Surrogate-model predictions for possibly hypothetical materials (not simulated directly)

When a potassium vacancy defect in potassium palladium selenide K₂Pd₃Se₄ [Fddd] (under the most favorable growth conditions for the defect) is calculated with ML-r²SCAN+rVV10 with HSE06 band edges (remark: further charges may be stable), the formation energy (E_F = E_g/2) is 0.5 eV. We ran ML-r²SCAN+rVV10 with HSE06 band edges on tellurium-site nitrogen in LiNdSeTe [Cc] (under the most favorable growth conditions for the defect) (remark: further charges may be stable) and found that its formation energy (E_F = E_g/2) is 1.8 eV. We ran ML-r²SCAN with HSE06 band edges on Cu vacancy in Be9Zn3Cu14Ge7S33 [I4/mmm] (in the growth that favours it most) (remark: further charges may be stable) and found that its formation energy (E_F = E_g/2) is -0.1 eV. When phosphorus-site carbon in strontium zinc bismuth phosphide Sr₂ZnBiP [P2₁/m] (under the most favorable growth conditions for the defect) is calculated with ML-r²SCAN+rVV10 with HSE06 band edges (remark: further charges may be stable), the formation energy (E_F = E_g/2) is 2.5 eV. When As on Bi's site in Ag3InBi2Se6 [I-4] is calculated with an ML model of the study of a defect (r²SCAN+rVV10, against HSE06's band edges) (remark: further charges may be stable), the mid-gap defect formation energy in the most favourable chemical-potential limit is 0.2 eV. We ran an ML model of the study of a defect (r²SCAN+rVV10, against HSE06's band edges) on interstitial F in SnI2 [P-3m1] (remark: further charges may be stable) and found that its mid-gap defect formation energy in the most favourable chemical-potential limit is 0.5 eV. We ran ML-r²SCAN with HSE06 band edges on Cl on O's site in AlVO4 [P-1] (in the growth that favours it most) (remark: further charges may be stable) and found that its formation energy (E_F = E_g/2) is 1.1 eV. When W on Ta's site in TaON [C2/m] (in the growth that favours it most) is calculated with ML-r²SCAN with HSE06 band edges (remark: further charges may be stable), the formation energy (E_F = E_g/2) is 0.3 eV.